Surrogate-model predictions

According to estimated r2SCAN+rVV10, rock salt-type KBr(110) covered by Ce(111) (remark: this method failed a lab check: a work of adhesion's change between two substrates) has an interfacial cleavage energy of 0.49 J m-2.
At the estimated r2SCAN+rVV10 level, R-3c AlF3(01-12) on Pnma SrCaGe(100) shows a work of separation (WoS) of 0.79 J m-2.
According to estimated r2SCAN+rVV10, Gd₂BiO₂(001) covered by Cu₃Au(100) has a work of separation (WoS) of 2.68 J m-2.
At the estimated r2SCAN+rVV10 level, Fd-3m Bi2Ru2O7(110) on Pm-3m RuAl(110) shows a work of separation (WoS) of 2.77 J m-2.
At the estimated r2SCAN+rVV10 level, SrCaGe(001) covered by trigonal SiO₂(101̄0) shows a work of separation (WoS) of 2.52 J m-2.
At the estimated r2SCAN+rVV10 level, Pm-3m PrHg(100) on Fm-3m LaS(100) shows a work of separation (WoS) of 1.24 J m-2.
According to estimated r2SCAN+rVV10, Ca-terminated orthorhombic perovskite-type CaTiO₃(010) covered by Nb(110) (remark: this method failed a lab check: a work of adhesion's change between two substrates) has an interfacial cleavage energy of 1.41 J m-2.
At the estimated r2SCAN+rVV10 level, AcOBr(001) covered by CoSi(110) (remark: this method failed a lab check: work of separation) shows a work of separation (WoS) of 0.24 J m-2.